Estimated by a model fitted to DFT

Within ML-predicted r2SCAN+rVV10, P-6m2 ZrTe (11-20) on R-3 BaSnF6 (11-20) (remark: this method failed a lab check: work of separation) is found to have a work of separation per unit area of 1.06 J m-2.